# Surrogate-model predictions for known or invented materials (not simulated directly)

ML-r²SCAN run on La2Si4PdSn3 (space group P1) finished: estimated band gap = 0.00 eV